A fitted model's guesses for known or invented materials (not calculations)

ML-r²SCAN gives orthorhombic Ir2La3Si3 (space group Cmcm) a plasma frequency of 2.46 eV. ML-r²SCAN+rVV10 gives monoclinic SrN3 (space group P21/c) a CBM effective mass of 1.39 m_0. ML-r²SCAN predicts that Co3Al deposited on SiO2 (remark: a learned potential made the glass) has a W_sep (unrelaxed) of 0.89 J/m². ML-HSE06+SOC predicts that a GaAs/InPSb (Sb content 18.75%) heterostructure, strained to GaAs (001) (remark: this method failed a lab check) has a conduction band discontinuity ΔE_c (positive if higher in InP0.8125Sb0.1875) of -0.22 eV. ML-r²SCAN+rVV10 predicts that Ni(111) bonded to Mo-ended Mo3Si(001) (A15 structure) (remark: this method failed a lab check) has a work of separation of 4.19 J/m². ML-r²SCAN with HSE06 band edges gives HfSi2 on ZnO(0001) (remark: this method failed a lab check) an n-type barrier height of -0.87 eV. ML-r²SCAN with HSE06 band edges gives Pd substituting for Bi (Pd_Bi) in tetragonal Bi2TbO4Br (space group P4/mmm) (in the growth that favours it most) (remark: further charges may be stable) a formation energy ΔE_f with the Fermi level at the center of the bandgap of 1.63 eV. ML-r²SCAN predicts that MgAl2SiO6 (space group P21) (temperature: 300) has an average lattice thermal conductivity κ_L at 300 K without isotope scattering (Boltzmann transport equation, r2SCAN) of 11.3 W/(m·K).